Estimates, from a fitted model

For each compound: ML-estimated elastic constant C33 [GPa]; ML-estimated total thermal conductivity [W/(m K)]
AlN0.99O0.01 [P63mc] = 380, 163
AlCTaTi = 326, 33.1
AgDySe2 = 81, 0.87
AlSe2 = 54, 2.28
CdCuO2 = 187, 6.2
B2Ga = 287, 77
Ga10Nd3S3Se = 123, 13.1
Be2Ge0.25Si0.75O4 = 369, 12.9